Sr2AlCeO5 (Cmc21) / ML-r2SCAN / conduction-band effective mass 1.09 m_e
C2HO2Cl3 (P21/c) / ML-r²SCAN+rVV10 / conduction-band effective mass 5.3 m_e
CsTlF2 (C2/m) / ML-r2SCAN / conduction-band effective mass 0.67 m_e
ordered Na2Sn0.5Ge0.5BrCl3 (C2/c) / ML-r²SCAN+rVV10 / conduction-band effective mass 0.75 m_e
B10H15NO (P21) / ML-r²SCAN+rVV10 / conduction-band effective mass 4.8 m_e
Al10ZnAgBi3Te21 (P21/c) / ML-HSE06 with spin-orbit coupling where it matters, over all directions / conduction-band effective mass 0.61 m_e
GaCrAsO6 (P42nm) / ML-r²SCAN+U / conduction-band effective mass 6.6 m_e
CaTl4Si3O13 (P63) / ML-r2SCAN / conduction-band effective mass 0.37 m_e
Ge2VS7 (C2/m) / ML-r²SCAN+rVV10 / conduction-band effective mass 2.46 m_e
Cs8Si3Te6S4 (C2/m) / ML-r²SCAN+rVV10 / conduction-band effective mass 1.37 m_e
CrGeO3 (Pnma) / ML-r²SCAN+U / conduction-band effective mass 1.33 m_e
Co3F8 (Cc) / ML-r²SCAN+U+rVV10 / conduction-band effective mass 31 m_e
AgHgSI (P212121) / ML-r²SCAN+rVV10 / conduction-band effective mass 0.33 m_e
MgTi(PO4)2 (R3) / ML-r²SCAN+U / conduction-band effective mass 16.9 m_e
AsSeSb (P21/c) / ML-r²SCAN+rVV10 / conduction-band effective mass 0.41 m_e
RbNbB2O6 (Pmn21) / ML-r2SCAN / conduction-band effective mass 1.27 m_e